Rough figures, taken from calculations and perturbed at random.

Entry for the Si0.75Ge0.25/Si(001) interface containing F interstitials (1.69·10¹⁴ at./cm²) (remark: the alloy is an ordered stand-in): approximate r²SCAN impurity segregation energy (interface minus bulk Si0.75Ge0.25) = 0.0 eV.
As for Mg_i migration in zinc-blende InP (No. 216, charge state +2), the 3D migration energy barrier Em with approximate r²SCAN comes out at 0.92 eV.
Density functional theory with approximate HSE06 puts the binding energy for F_O^+ + Sn_Ga^+ + 2 e⁻ → (F_O-Sn_Ga)^0 (positive if bound) for F substituting for O neighboring Sn substituting for Ga in β-Ga2O3 (No. 12) at -0.1 eV.
The approximate r²SCAN value of the E(impurity in Ge) − E(impurity in Si) for substitutional Pb on Ge or Si sites at the Ge/Si(111) interface (1.95·10¹⁴ at./cm²) is 0.04 eV.
The entry for the GaAs/Ge(001) interface containing Cl interstitials (1.55·10¹⁴ at./cm²) (remark: another sort of site lies lower) records the approximate HSE06 energy of the interstitial configuration in the interior of germanium, measured from the primary interface site as 0.19 eV.
The ideal work of separation obtained with approximate r2SCAN+rVV10 for zinc silicon arsenide (110) [I-42d]/aluminum antimonide (110) [F-43m] is about 0.60 J/m^2.
Note that the approximate HSE06 binding energy for neutral defects (positive if bound) for Mn substituting for Ga neighboring a H interstitial defect in wurtzite GaN (No. 186) is about 2.72 eV.
In approximate r²SCAN, the rigid work of separation associated with amorphous hafnium oxide with a largely disordered CuZr metal gate, with 7 interfacial O atoms per nm² (remark: a learned potential made the glass) is 3.91 J/m^2.
If approximate HSE06 + spin-orbit coupling is used for the Ge0.90625Si0.09375/Ge0.6875Si0.3125 interface (substrate: Si0.1875Ge0.8125(001)), the resulting conduction band lineup (Si0.3125Ge0.6875 measured from Si0.09375Ge0.90625) is about 0.04 eV.
The binding energy for neutral defects (positive if bound) obtained with approximate HSE06 for Ga substituting for Si neighboring Ti substituting for Si in 4H-CSi (No. 186) is about 0.0 eV.
When Ba on Hf's site next to Mg on Hf's site in monoclinic HfO2 (P21/c) (remark: the host may rearrange around Ba_Hf–Mg_Hf(0); the host may rearrange around Ba_Hf(0)) is treated with approximate HSE06, the binding energy for neutral defects (positive if bound) is 1.18 eV.
Within the approximate HSE06 approximation, the impurity segregation energy (interface minus bulk GaAs) for B in place of Al or Ga at the interface of Al0.5Ga0.5As on GaAs(001) (1.56×10¹⁴ per cm²) takes the value -0.03 eV.
In the approximate HSE06 description of diffusion of the La_Y-V_Y complex in rhombohedral FOY (No. 166, charge state -3), the highest solute-jump saddle-point energy Esp is 3.0 eV.
